Rough figures, taken from calculations and perturbed at random

{"compound": "monoclinic HfO2", "system": "Si on Hf's site next to interstitial F", "method": "approximate HSE06", "remark": "some electrons of Si_Hf–F_i(-3) may be the host's own; Si_Hf–F_i can rearrange into a lower defect", "-1/-3 thermodynamic level below the CBM [eV]": 0.93}